{"compound": "a-GeSeS (atomic ratio Ge:Se:S = 16:81:3)", "method": "ML-DFT (r2SCAN)", "remark": "a learned potential made the glass", "DC dielectric constant": 8}
{"compound": "a-Ti₉.₅W₇.₉Ta₇Ga₆.₁O₆₉.₅", "method": "ML-DFT (r2SCAN)", "remark": "a learned potential made the glass", "DC dielectric constant": 15}
{"compound": "amorphous As15Sb17Se68", "method": "ML-DFT (r2SCAN)", "remark": "a learned potential made the glass", "DC dielectric constant": 17}
{"compound": "a-TiSeS (atomic ratio Ti:Se:S = 13:72:15)", "method": "ML-DFT (r2SCAN)", "remark": "a learned potential made the glass", "DC dielectric constant": 10}
{"compound": "a-WBNH (atomic ratio W:B:N:H = 23:32:10:35, ρ = 1.856 g/cm³)", "method": "ML-DFT (r2SCAN)", "remark": "a learned potential made the glass", "DC dielectric constant": 12}
{"compound": "a-GeTeSe (atomic ratio Ge:Te:Se = 10:61:29)", "method": "ML-DFT (r2SCAN)", "remark": "a learned potential made the glass", "DC dielectric constant": 25}
{"compound": "amorphous Si59B34P7 oxide", "method": "ML-DFT (r2SCAN)", "remark": "a learned potential made the glass", "DC dielectric constant": 3.7}
{"compound": "a-SeS (atomic ratio Se:S = 91:9)", "method": "ML-DFT (r2SCAN)", "remark": "a learned potential made the glass", "DC dielectric constant": 8}
{"compound": "a-In₁₇.₉Sn₁₃.₂Zn₇.₈O₆₁.₁", "method": "ML-DFT (r2SCAN)", "remark": "a learned potential made the glass", "DC dielectric constant": 15}
{"compound": "a-TiNbLaOx (Ti:Nb:La = 58:31:11)", "method": "ML-DFT (r2SCAN)", "remark": "a learned potential made the glass", "DC dielectric constant": 29}
{"compound": "amorphous B72Li21Co7 oxide", "method": "ML-DFT (r2SCAN)", "remark": "a learned potential made the glass", "DC dielectric constant": 5.1}
{"compound": "a-Ta₁₆.₅Zr₁₁.₂La₃.₄O₆₈.₈", "method": "ML-DFT (r2SCAN)", "remark": "a learned potential made the glass", "DC dielectric constant": 21}
{"compound": "amorphous C72Ca28 oxide", "method": "ML-DFT (r2SCAN)", "remark": "a learned potential made the glass", "DC dielectric constant": 7.2}
{"compound": "a-Te₂₃.₆P₇.₄B₁.₃O₆₇.₇", "method": "ML-DFT (r2SCAN)", "remark": "a learned potential made the glass", "DC dielectric constant": 19}
{"compound": "a-B₂₃.₂Sr₁₀.₆Ge₆.₉O₅₉.₃", "method": "ML-DFT (r2SCAN)", "remark": "a learned potential made the glass", "DC dielectric constant": 7.3}
{"compound": "a-W₁₅.₅Ti₁₂.₇O₇₁.₈", "method": "ML-DFT (r2SCAN)", "remark": "a learned potential made the glass", "DC dielectric constant": 16}